Output of a DFT surrogate

| compound | symmetry | system | theory | result |
|---|---|---|---|---|
| Ni<sub>2</sub>V<sub>2</sub>O<sub>7</sub> (nickel pyrovanadate) | C2/c | (001) facet, from the bulk band edges | ML-HSE06 hybrid DFT | electron affinity 4.14 eV |
| RuCu<sub>5</sub>Zn<sub>6</sub> | Cmmm | - | ML-r2SCAN meta-GGA | highest plasma frequency 5.77 eV |
| RuSeO<sub>5</sub> | C2 | - | ML-r2SCAN+rVV10 | largest atomic moment 0.88 μB |
| Cs<sub>4</sub>AuO | Cmcm | - | ML-r2SCAN+rVV10 | interband ε2 (5 eV) 1.53 |
| Mo<sub>3</sub>Rh<sub>4</sub>Zn | Pmmm | - | ML-r2SCAN meta-GGA | spin polarisation of current 0 % |
| ZrTa<sub>5</sub>Nb<sub>5</sub> | C2/m | - | ML-r2SCAN meta-GGA | Poisson ratio 0.394 |
| K<sub>4</sub>BeP<sub>14</sub> | P1 | - | ML-r2SCAN meta-GGA | volume 27.4 Å³ per atom |